Estimated by a model fitted to DFT

estimated r2SCAN+rVV10 gives Fm-3m TiN(100) on R-3m RbNdS2(0001) (remark: this method failed a lab check: work of separation) an ideal work of separation (W_sep) of 0.24 J m⁻². estimated r2SCAN+rVV10 predicts that PdHg(101)/silver subfluoride (10-10) has an ideal work of separation (W_sep) of 1.38 J m⁻². estimated r2SCAN+rVV10 predicts that the zirconium(0001)/pentatungsten trisilicide (101) (W5Si3 type) interface (remark: this method has passed no lab check, and failed one on pairs that react) has a separation work of 4.46 J m⁻². estimated r2SCAN+rVV10 gives ZrRh3(110)/CuAu(110) an ideal work of separation (W_sep) of 3.41 J m⁻². estimated r2SCAN+rVV10 gives Zr5Al3C(10-10)/Nb2Se3(10-1) an ideal work of separation (W_sep) of 1.52 J m⁻². estimated r2SCAN+rVV10 gives α-W(110)/cadmium cyanamide (01-12) (remark: this method failed a lab check: work of separation) an ideal work of separation (W_sep) of 1.75 J m⁻². estimated r2SCAN+rVV10 gives ditungsten boride (101)/zirconium digermanide (010) an ideal work of separation (W_sep) of 4.32 J m⁻². estimated r2SCAN+rVV10 gives copper germanide (001)/molybdenum monocarbide (11-20) an ideal work of separation (W_sep) of 3.24 J m⁻². estimated r2SCAN+rVV10 predicts that Zr2Se(100)/barium peroxide (001) (remark: this method failed a lab check: work of separation) has an ideal work of separation (W_sep) of 2.23 J m⁻². estimated r2SCAN+rVV10 predicts that germanium(100)/protactinium oxytribromide (10-1) has an ideal work of separation (W_sep) of 0.29 J m⁻². estimated r2SCAN+rVV10 predicts that PdGa(111)/titanium disulfide (0001) (remark: this method failed a lab check: work of separation) has an ideal work of separation (W_sep) of 1.22 J m⁻². estimated r2SCAN+rVV10 gives yttrium monosilicide (010)/YGe(001) an ideal work of separation (W_sep) of 1.76 J m⁻². estimated r2SCAN+rVV10 gives titanium trialuminide (101)/VTc(110) an ideal work of separation (W_sep) of 4.07 J m⁻². estimated r2SCAN+rVV10 predicts that Pm-3m TmIn3(110) on I4/mmm VNi3(001) has an ideal work of separation (W_sep) of 3.05 J m⁻². estimated r2SCAN+rVV10 gives chrome carbide (001)/dizirconium silicide (101) an ideal work of separation (W_sep) of 4.15 J m⁻². estimated r2SCAN+rVV10 gives tetragonal molybdenum dioxide (001)/Ti3O(10-10) an ideal work of separation (W_sep) of 4.53 J m⁻².